# Learned estimates of DFT results for real and hypothetical materials

ML-DFT-r2SCAN run on solid solution of ruthenium in cobalt at a temperature of 450 K finished: grain-boundary segregation free energy ΔG_seg = -0.2 eV
ML-DFT-r2SCAN run on solid solution of boron in palladium at a temperature of 750 K finished: grain-boundary segregation free energy ΔG_seg = -0.3 eV
ML-DFT-r2SCAN run on Co in Mo at 550 K finished: grain-boundary segregation free energy ΔG_seg = -1.1 eV
ML-DFT-r2SCAN run on solid solution of cobalt in ruthenium at a temperature of 850 K finished: grain-boundary segregation free energy ΔG_seg = -0.3 eV